{"compound": "Nb0.43Ti0.41Si0.16O2.21 glass", "method": "ML-r²SCAN+rVV10", "remark": "a learned potential made the glass", "formation energy relative to the pure elements [eV atom⁻¹]": -3.02}
{"compound": "amorphous Al57Si43 oxynitride with 47% N", "method": "ML-r²SCAN+rVV10", "remark": "a learned potential made the glass", "formation energy relative to the pure elements [eV atom⁻¹]": -2.16}
{"compound": "W0.95Si0.05O2.95 glass", "method": "ML-r²SCAN+rVV10", "remark": "a learned potential made the glass", "formation energy relative to the pure elements [eV atom⁻¹]": -2.23}
{"compound": "Te0.76Si0.24Ox glass", "method": "ML-r²SCAN+rVV10", "remark": "a learned potential made the glass", "formation energy relative to the pure elements [eV atom⁻¹]": -1.51}
{"compound": "amorphous Al86Si14 oxynitride with 50% N", "method": "ML-r²SCAN+rVV10", "remark": "a learned potential made the glass", "formation energy relative to the pure elements [eV atom⁻¹]": -2.19}
{"compound": "indium aluminum oxynitride glass (Al/(In+Al) = 0.17, N/(N+O) = 0.74)", "method": "ML-r²SCAN+rVV10", "remark": "a learned potential made the glass", "formation energy relative to the pure elements [eV atom⁻¹]": -0.85}
{"compound": "amorphous Sr79Si15Ta6 oxynitride with 50% N", "method": "ML-r²SCAN+rVV10", "remark": "a learned potential made the glass", "formation energy relative to the pure elements [eV atom⁻¹]": -2.09}
{"compound": "amorphous Y59Ba27Zr7Al7 oxide", "method": "ML-r²SCAN+rVV10", "remark": "a learned potential made the glass", "formation energy relative to the pure elements [eV atom⁻¹]": -3.57}
{"compound": "boron-hydrogen glass (61 at.% B and 39 at.% H, 2.417 g/cc)", "method": "ML-r²SCAN+rVV10", "remark": "a learned potential made the glass", "formation energy relative to the pure elements [eV atom⁻¹]": 0.20}
{"compound": "Zn0.69Ga0.19Si0.12O1.22 glass", "method": "ML-r²SCAN+rVV10", "remark": "a learned potential made the glass", "formation energy relative to the pure elements [eV atom⁻¹]": -1.88}
{"compound": "Mg0.44Hf0.31Al0.25O1.44 glass", "method": "ML-r²SCAN+rVV10", "remark": "a learned potential made the glass", "formation energy relative to the pure elements [eV atom⁻¹]": -3.30}
{"compound": "N0.44H0.31Si0.15P0.1 glass (2.545 g/cc)", "method": "ML-r²SCAN+rVV10", "remark": "a learned potential made the glass", "formation energy relative to the pure elements [eV atom⁻¹]": -0.71}
{"compound": "Ta0.6Y0.26Si0.14O2.17 glass", "method": "ML-r²SCAN+rVV10", "remark": "a learned potential made the glass", "formation energy relative to the pure elements [eV atom⁻¹]": -3.23}
{"compound": "Hf0.61Sn0.39O2 glass", "method": "ML-r²SCAN+rVV10", "remark": "a learned potential made the glass", "formation energy relative to the pure elements [eV atom⁻¹]": -2.93}
{"compound": "La0.46Ti0.3Hf0.24O1.77 glass", "method": "ML-r²SCAN+rVV10", "remark": "a learned potential made the glass", "formation energy relative to the pure elements [eV atom⁻¹]": -3.68}
{"compound": "Si0.71Ga0.24B0.05O1.86 glass", "method": "ML-r²SCAN+rVV10", "remark": "a learned potential made the glass", "formation energy relative to the pure elements [eV atom⁻¹]": -2.70}
{"compound": "W0.49B0.41Co0.1 glass", "method": "ML-r²SCAN", "remark": "a learned potential made the glass", "formation energy relative to the pure elements [eV atom⁻¹]": 0.03}
{"compound": "silicon zirconium calcium aluminum oxynitride glass (Zr/(Si+Zr+Ca+Al) = 0.17, Ca/(Si+Zr+Ca+Al) = 0.1, Al/(Si+Zr+Ca+Al) = 0.09, N/(N+O) = 0.91)", "method": "ML-r²SCAN+rVV10", "remark": "a learned potential made the glass", "formation energy relative to the pure elements [eV atom⁻¹]": -1.42}
{"compound": "amorphous Si61B23K16 oxide", "method": "ML-r²SCAN+rVV10", "remark": "a learned potential made the glass", "formation energy relative to the pure elements [eV atom⁻¹]": -2.81}
{"compound": "Sb0.34Se0.31Ge0.22Te0.13 glass", "method": "ML-r²SCAN+rVV10", "remark": "a learned potential made the glass", "formation energy relative to the pure elements [eV atom⁻¹]": -0.04}
{"compound": "non-crystalline Cu0.72Si0.15Al0.13", "method": "ML-r²SCAN", "remark": "a learned potential made the glass", "formation energy relative to the pure elements [eV atom⁻¹]": -0.07}
{"compound": "S0.57Se0.21Sb0.13Sn0.09 glass", "method": "ML-r²SCAN+rVV10", "remark": "a learned potential made the glass", "formation energy relative to the pure elements [eV atom⁻¹]": -0.09}
{"compound": "amorphous Al35Zn32Sn22Ga11 oxide", "method": "ML-r²SCAN+rVV10", "remark": "a learned potential made the glass", "formation energy relative to the pure elements [eV atom⁻¹]": -2.25}
{"compound": "Ca0.65In0.22Si0.13O1.24 glass", "method": "ML-r²SCAN+rVV10", "remark": "a learned potential made the glass", "formation energy relative to the pure elements [eV atom⁻¹]": -2.83}
{"compound": "silicon-nitrogen-hydrogen glass (55 at.% Si, 24 at.% N and 21 at.% H, 2.321 g/cc)", "method": "ML-r²SCAN+rVV10", "remark": "a learned potential made the glass", "formation energy relative to the pure elements [eV atom⁻¹]": -0.30}
{"compound": "aluminum calcium boron oxynitride glass (Ca/(Al+Ca+B) = 0.32, B/(Al+Ca+B) = 0.31, N/(N+O) = 0.32)", "method": "ML-r²SCAN+rVV10", "remark": "a learned potential made the glass", "formation energy relative to the pure elements [eV atom⁻¹]": -2.49}
{"compound": "non-crystalline Fe0.38Co0.26P0.2B0.16", "method": "ML-r²SCAN", "remark": "a learned potential made the glass", "formation energy relative to the pure elements [eV atom⁻¹]": -0.13}
{"compound": "boron calcium titanium oxynitride glass (Ca/(B+Ca+Ti) = 0.17, Ti/(B+Ca+Ti) = 0.1, N/(N+O) = 0.2)", "method": "ML-r²SCAN+rVV10", "remark": "a learned potential made the glass", "formation energy relative to the pure elements [eV atom⁻¹]": -2.40}
{"compound": "Ti0.45Nb0.33Si0.11La0.11O2.11 glass", "method": "ML-r²SCAN+rVV10", "remark": "a learned potential made the glass", "formation energy relative to the pure elements [eV atom⁻¹]": -3.17}
{"compound": "amorphous Ti35S65", "method": "ML-r²SCAN+rVV10", "remark": "a learned potential made the glass", "formation energy relative to the pure elements [eV atom⁻¹]": -1.32}
{"compound": "amorphous Nb77Ti13In8Zr2 oxide", "method": "ML-r²SCAN+rVV10", "remark": "a learned potential made the glass", "formation energy relative to the pure elements [eV atom⁻¹]": -2.86}
{"compound": "Si0.79B0.12Sc0.09 glass", "method": "ML-r²SCAN", "remark": "a learned potential made the glass", "formation energy relative to the pure elements [eV atom⁻¹]": 0.15}